Estimates from a network trained on simulations for real and hypothetical materials:

Within ML-DFT-r2SCAN, ordered Al0.75In0.25Zn8 in Pn-3m, cubic is found to have a R at the reflectance dip of 79 %.

Within ML-DFT-r2SCAN, CuTaSe2 in P63mc is found to have a R at the reflectance dip of 32 %.

Cu2MnZr2 in I4/mmm, tetragonal was studied in ML-DFT-r2SCAN, where its R at the reflectance dip equals 47 %.

Within ML-DFT-r2SCAN, SnPt6Ta in P4/mmm, tetragonal is found to have a R at the reflectance dip of 54 %.

Within ML-r2SCAN+U, Ni4Cr3YO12 in Im-3, cubic is found to have a R at the reflectance dip of 15 %.

NiNb2Sc in I4/mmm, tetragonal was studied in ML-DFT-r2SCAN, where its R at the reflectance dip equals 52 %.

V4W3Ru2 in P-3m1 was studied in ML-DFT-r2SCAN, where its R at the reflectance dip equals 57 %.

Within ML-DFT-r2SCAN, Zn2Cu2BaSr in P-3m1, trigonal is found to have a R at the reflectance dip of 56 %.

Within ML-r2SCAN+rVV10, PdNb8Ge3Te4 in R-3m, rhombohedral is found to have a R at the reflectance dip of 42 %.

Within ML-DFT-r2SCAN, ZnPt2 in C2/m, monoclinic is found to have a R at the reflectance dip of 56 %.

AsHf2Te4 in C2/m was studied in ML-r2SCAN+rVV10, where its R at the reflectance dip equals 38 %.

Within ML-DFT-r2SCAN, Ag6In36Zn2Ca12Ba in Cm, monoclinic is found to have a R at the reflectance dip of 64 %.

SnCu8Ga4RbSb6 in P4/mmm, tetragonal was studied in ML-DFT-r2SCAN, where its R at the reflectance dip equals 55 %.

Within ML-DFT-r2SCAN, Co2LaSi2 in I4/mmm, tetragonal is found to have a R at the reflectance dip of 39 %.

BaCo6Zn6 in Immm was studied in ML-DFT-r2SCAN, where its R at the reflectance dip equals 53 %.

Within ML-DFT-r2SCAN, SrCaAl2S2 in P-3m1 is found to have a R at the reflectance dip of 24 %.

RhCo2Ti3 in P4/mmm, tetragonal was studied in ML-DFT-r2SCAN, where its R at the reflectance dip equals 46 %.

Within ML-DFT-r2SCAN, Ba2B4As3O2 in I4/mmm, tetragonal is found to have a R at the reflectance dip of 19 %.

Within ML-DFT-r2SCAN, IrPdAgO4 in Imma, orthorhombic is found to have a R at the reflectance dip of 19 %.

ZrMg3La3Ca2Ge3 in P2/m, monoclinic was studied in ML-DFT-r2SCAN, where its R at the reflectance dip equals 46 %.

Within ML-DFT-r2SCAN, Al2ZnIrBa in P4/mmm, tetragonal is found to have a R at the reflectance dip of 39 %.

AuSn2Ba in R3m, rhombohedral was studied in ML-DFT-r2SCAN, where its R at the reflectance dip equals 45 %.

Hf10Mn3Ga3TeS in I-4 was studied in ML-DFT-r2SCAN, where its R at the reflectance dip equals 46 %.

Within ML-DFT-r2SCAN, ZnPt8La3 in R3m, rhombohedral is found to have a R at the reflectance dip of 49 %.